Rough figures, taken from calculations and perturbed at random.

What does approximate DFT-HSE06 give for the binding energy (energy released on pairing) for C_Ga (q = +1) + O_N (q = +1) → (C_Ga-O_N) (q = +2) of C on Ga's site next to O on N's site in wurtzite GaN (P63mc)? 0.77 eV.
The short answer is that the approximate DFT-r2SCAN segregation energy from bulk Si0.75Ge0.25 for zinc substituted for germanium or silicon at the interface of Si0.75Ge0.25 grown on Si(110) (1.19·10¹⁴ at./cm²) (remark: the alloy is an ordered stand-in) is 0.02 eV.
For reference, the approximate DFT-r2SCAN binding energy of the solute-vacancy pair (positive when bound) for migration of the Sn_Pt–V_Pt pair in Pt (Fm-3m, fcc) is about 0.19 eV.
With exchange and correlation described by approximate DFT-HSE06, the acceptor ionization energy (0/-1) for C on Si's site next to Sc on Si's site in 4H-SiC (P63mc) is 1.03 eV.
The short answer is that the approximate r2SCAN (VASP, relaxed) change in electron barrier height (ΔΦB,n) for a-Ti0.33Si0.67/Si interface model 1 with Se_Si in plane 2 (site 3, 4 Si in the first shell) is about -0.35 eV.
The electron barrier from MoSi2N4 into ZrSSe that approximate r2SCAN+rVV10 with HSE06 band edges assigns to a vertical ZrSSe/MoSi2N4 heterostructure of monolayers is -1.70 eV.
Evaluating the migration barrier for 3D percolation for Mo hopping between interstitial positions in Ge (Fd-3m, diamond-cubic, net charge 0) (remark: At the highest saddle the closed shell isn't the lowest electronic state; If the spin changes on the way, to 2 unpaired electrons, the barrier in r2SCAN in the smaller cell could be as low as 0.80 eV; If the spin changes on the way, to 4 unpaired electrons, the barrier in r2SCAN could be as low as 0.80 eV; If the spin changes on the way, to 4 unpaired electrons, the barrier in HSE06 could be as low as 0.87 eV) with approximate DFT-HSE06 gives 1.49 eV.
Based on approximate dielectric-dependent hybrid+SOC, the electron barrier from AgSbO3 into LaGaO3 for the silver antimonate/lanthanum gallate heterojunction on a (001) LaGaO3 substrate (remark: this method failed a lab check: barrier for electrons) is estimated at 4.00 eV.
For the work of separation (WoS) of IrGe(001)/zirconium trialuminide (001), approximate r2SCAN+rVV10 yields about 3.16 J/m^2.
What does approximate DFT-HSE06 give for the binding energy (energy released on pairing) for Be_Si (q = -1) + Mg_Si (q = -1) → (Be_Si-Mg_Si) (q = -2) of a Mg–Be defect pair (MgSi–BeSi) in 4H-SiC? about -0.10 eV.
For the electron barrier from WTe2 into SnSe2 for SnSe2 on WTe2 (remark: unreliable, as it has next to no gap), the approximate r2SCAN+rVV10 with HSE06 band edges value is -1.31 eV.
For the HgZnTe (Hg fraction 0.375)/magnesium telluride heterojunction on a (001) MgTe substrate, the approximate HSE06+SOC hole barrier from Hg0.375Zn0.625Te into MgTe is about 1.16 eV.
The approximate DFT-r2SCAN number for the E_seg per defect of the Ru (20-21) GB with C_i (site 1) + S_Ru (loose site) is -1.39 eV.
Method: approximate DFT-HSE06; property: binding energy (energy released on pairing) for neutral defects; structure: a vacancy–Sn defect pair (VIn–SnIn) in InGaZnO4 (P2/m, ordered alloy) (remark: the host may rearrange around v_In(0)); value: 2.67 eV.
Question: For the Mo Σ5(310) grain boundary with substitutional O at the tight site, what is the E_seg per defect in approximate DFT-r2SCAN? Answer: -2.47 eV.
The entry for Sb for Si in plane 5 (site 2, with 3 Ge and 1 Si as neighbours) at a contact of amorphous Ni0.50(Si,Ge)0.50 on Si0.5Ge0.5, sample 4 records the approximate r2SCAN (VASP, relaxed, k points: 4, spin orbit: False) segregation energy E_seg from the bulk as about -0.7 eV.
With exchange and correlation described by approximate r2SCAN (VASP, relaxed), the change in electron barrier height (ΔΦB,n) for P-doped a-Ti0.50(Si,Ge)0.50/Si0.5Ge0.5 contact sample 14 (dopant on Si site 1, plane 2, coordination: 2 Ge + 2 Si) is about -0.16 eV.
